# Values estimated by a neural network (not first-principles results)

With ML-DFT-r2SCAN, we obtain for La3Y2Mg (No. 123) a predicted band gap of 0.00 eV.
With ML-DFT-r2SCAN, we obtain for a-LiBH (atomic ratio Li:B:H = 44:53:3, ρ = 2.212 g/cm³) (remark: a learned potential made the glass) a static dielectric constant of 12.2.
With ML-DFT-r2SCAN, we obtain for Ti3Ag2TeO10 (No. 156) an electronic permittivity by r2SCAN of 5.43.
With ML-HSE06 + spin-orbit coupling, we obtain for the interface of InxGa1−xAs (x = 0.3125) with Zn0.6875Cd0.3125S0.375Se0.625 on a (110) GaAs substrate (remark: this method failed a lab check) an electron barrier from the first layer into the second of 0.08 eV.
Calculations on a-LaSiC (atomic ratio La:Si:C = 32:42:26, ρ = 1.587 g/cm³) with ML-r2SCAN+rVV10 (remark: a learned potential made the glass) yield a formation energy of -0.22 eV/atom.
Calculations on monolayer WS2 on HfN(100) with ML-r2SCAN+rVV10 with HSE06 band edges (remark: this method failed a lab check) yield an electron barrier of 0.29 eV.
With ML-DFT-r2SCAN, we obtain for Sc4PdCu2Ag (R-3m) a plasma frequency of 4.87 eV.
With ML-DFT-r2SCAN, we obtain for Ba4Ti3O10 (No. 42) an electronic permittivity of 4.96.